Calculated results with some random noise added

We ran approximate HSE06 on La at a site normally held by Hf next to C occupying one O site in monoclinic HfO2 in P21/c and found that its binding energy (positive if they attract) (C_O(+4) + La_Hf(-1) → C_O–La_Hf(+3)) is 1.85 eV.
We ran approximate HSE06 on C on O's site next to N on O's site in monoclinic ZrO2 (remark: a level of C_O–N_O may be missing) and found that its pair binding energy at total charge +1 is 1.86 eV.
When a complex of a Sn atom occupying an In site and W at an In site in cubic In2O3 is calculated with approximate HSE06, the pair binding energy for a Fermi level at mid-gap is -0.89 eV.
We ran approximate HSE06 on Li substituting for Zn paired with Li occupying one Zn site at nearest-neighbour distance in wurtzite ZnO (remark: a level of Li_Zn(0) may be missing; Li_Zn probably holds its hole too weakly here) and found that its pair binding energy at total charge 0 is 0.44 eV.
When the nearest-neighbour configuration of Si at a site normally held by Hf and a vacant Zr site in Hf0.5Zr0.5O2 in hafnia's polar orthorhombic form, with Hf and Zr in alternate (001) planes is calculated with approximate HSE06 (remark: the host may rearrange around Si_Hf–v_Zr(-1); Si_Hf–v_Zr can rearrange into a lower defect; the host may rearrange around v_Zr(-1); v_Zr can rearrange into a lower defect), the charge-conserving binding energy for Si_Hf(0) + v_Zr(-1) → Si_Hf–v_Zr(-1) is 1.16 eV.
We ran approximate HSE06 on the 1NN complex of one Sn atom in place of a host Ga atom with one Mn atom in place of a host Ga atom in wurtzite GaN and found that its binding energy (attraction positive) for Mn_Ga(-1) + Sn_Ga(+1) → Mn_Ga–Sn_Ga(0) is 0.42 eV.
We ran approximate HSE06 on the Ti-on-Hf substitution and a vacant Hf site side by side in HfSiO4 in I41/amd (remark: Ti_Hf–v_Hf(-4) may not be converged; v_Hf(-4) may not be converged) and found that its complex binding energy with E_F at mid-gap is 0.12 eV.
When the Hf_Ga substitutional defect as a nearest neighbour of S occupying one O site in β-Ga2O3 is calculated with approximate HSE06 (remark: Hf_Ga–S_O(+5) may not be converged; the host may rearrange around Hf_Ga–S_O(+5); S_O(+4) may not be converged; the host may rearrange around S_O(+4)), the pair binding energy at total charge +5 is -1.99 eV.
When selenium in place of one silicon atom beside indium in place of one silicon atom in diamond cubic Si is calculated with approximate HSE06, the pair binding energy at total charge +1 is 2.3 eV.
When O substituting for N paired with interstitial H in β-Si3N4 in P63/m is calculated with approximate HSE06 (remark: the host may rearrange around O_N–H_i(0)), the binding energy of the 0 complex is 2.71 eV.
We ran approximate HSE06 on a nearest-neighbor pair of a vacancy on the silicon site and a V_C vacancy in zinc-blende SiC (remark: v_Si can rearrange into a lower defect) and found that its binding energy for v_C(+1) + v_Si(-1) → v_C–v_Si(0) is 3.76 eV.
When C on N's site next to a vacancy of N in wurtzite AlN is calculated with approximate HSE06, the fixed-charge binding energy (q = +1) is 0.29 eV.
We ran approximate HSE06 on substitutional C on the O site directly beside Mg occupying one Si site in α-quartz SiO2 (remark: C_O–Mg_Si(-3) may not be converged) and found that its binding energy (positive if they attract) (C_O(-1) + Mg_Si(-2) → C_O–Mg_Si(-3)) is -2.2 eV.
When substitutional Y on the Al sublattice next to Zr replacing an Al atom in α-Al2O3 is calculated with approximate HSE06 (remark: some electrons of Y_Al–Zr_Al(-3) may be the host's own), the Fermi-level-dependent binding energy at the conduction band's bottom is 0.89 eV.
When S on As's site next to a vacancy of Ga in zinc-blende GaAs in F-43m is calculated with approximate HSE06 (remark: v_Ga can rearrange into a lower defect), the pair binding energy at total charge -2 is 1.8 eV.